Estimates, from a fitted model

For each compound: ML-estimated static relative permittivity; ML-estimated formation enthalpy [eV atom⁻¹]; ML-estimated shear modulus G [gigapascals]; ML-estimated thermal conductivity λ [W/m·K]; ML-estimated Debye temperature θ_D [K]
B3 Er1 O10 Sr4: 10 -3.25 41.0 1.6 410
O10 Pb1 Si3 W1: 13 -2.59 43.9 2.0 390
Li3.12V0.2Ta0.8O4: 16 -2.68 62 2.1 520
Ba1 Li2 O7 Sb2: 14 -2.19 55 2.4 440
C1 Ga1 Li1 (#194): 18 -0.11 92 17 620
Bi0.62Y0.38VO4: 28 -2.40 40.0 2.0 350
PbTi0.4Sn0.6O3: 690 -1.97 53 2.3 310
Ca0.738Sr0.082Fe0.405Ge0.775O3: 13 -2.47 47.9 3.5 490
Pb0.3Mn0.1Ca0.3Sr0.3MoO4: 14 -2.31 31.2 1.7 330
Ca0.53Sr0.47MnO3: 37 -2.56 100 2.5 580
Ge2 O8 Sr2 Ti1: 21 -2.77 30.6 1.8 360
Ag1 O8 Se2 Yb1: 9 -1.42 23.9 2.0 280
CoSb2S4: 31 -0.36 15.2 1.4 220
Gd0.4La0.6VO4: 13 -3.16 40.7 4.4 370
Ag1 Bi1 Mo1 O8 Te1: 26 -1.33 33.5 1.1 290
SrMn4Pd3O12: 19 -1.66 94 4.6 520